* Al₂Ge₂Te₅(0001) surface (#164), from the bulk band edges: ML-DFT-r2SCAN IP 4.44 eV
* stannite Cu₂HgSnS₄(102) surface, from the bulk band edges: ML-DFT-r2SCAN IP 5.30 eV
* titania(100) surface (#11), from the bulk band edges: ML-DFT-r2SCAN IP 8.19 eV
* Sr₃P₁₄(010) surface (#14), from the bulk band edges: ML-DFT-r2SCAN IP 4.66 eV
* BeGa2S4 (I-4), (110) surface, from the bulk band edges: ML-r2SCAN+rVV10 IP 7.04 eV
* Ta₂Ni₃Se₈(110) surface (#55), from the bulk band edges: ML-DFT-HSE06 IP 5.63 eV
* Zn₇HfTaO₄N₅(101̄) surface (#9), from the bulk band edges: ML-DFT-r2SCAN IP 5.49 eV
* Ba₂CaB₆O₁₂(101̄1) surface (#148), from the bulk band edges: ML-DFT-r2SCAN IP 6.92 eV
* Ga5SbAs4 (Cmc21), (110) surface, from the bulk band edges: ML-DFT-r2SCAN IP 4.92 eV
* ZnScAlO4 (Imma), (101) surface, from the bulk band edges: ML-DFT-r2SCAN IP 4.62 eV
* HfTi₂Sn₃Pt₃(101̄) surface (#12), from the bulk band edges: ML-DFT-r2SCAN IP 4.60 eV
* thallium(I) tetrafluoroborate(210) surface (#62), from the bulk band edges: ML-r2SCAN+rVV10 IP 8.29 eV
* Ba₄Zn₂O₇(102̄) surface (#2), from the bulk band edges: ML-DFT-HSE06 IP 4.05 eV
* Li₂GdIO₆(022̄1) surface (#148), from the bulk band edges: ML-r2SCAN+U IP 6.84 eV
* diarsenic pentoxide(001) surface (#12), from the bulk band edges: ML-DFT-HSE06 IP 10.57 eV
* Sn₂IrO₆(131) surface (#60), from the bulk band edges: ML-r2SCAN+U IP 6.32 eV
* calcium chloride(100) surface (#225), from the bulk band edges: ML-DFT-r2SCAN IP 7.84 eV
* RhTlF6 (R-3), (01-12) surface, from the bulk band edges: ML-r2SCAN+U IP 8.32 eV
* Rb₂PdCl₂F₄(101) surface (#139), from the bulk band edges: ML-DFT-r2SCAN IP 7.07 eV
* SrGe(AsO₄)₂(112̄) surface (#12), from the bulk band edges: ML-DFT-HSE06 IP 9.07 eV
* Sr₂CuF₆(001) surface (#64), from the bulk band edges: ML-DFT-HSE06 IP 8.72 eV
* K₄Ni₃O₆(010) surface (#1), from the bulk band edges: ML-r2SCAN+U IP 3.00 eV
* ferric borate(101) surface (#62), from the bulk band edges: ML-r2SCAN+U IP 7.75 eV
* LiNbO3-type magnesium metastannate(112̄0) surface, from the bulk band edges: ML-DFT-HSE06 IP 9.03 eV